Cu3VSe4 (P-43m) | ML-r2SCAN+rVV10 and r2SCAN | max. thickness-mode k²: 0.41 %
N₁₂OP₆Zn₄ (I4̄3m) | ML-HSE06 | below-gap reflectance: 0.111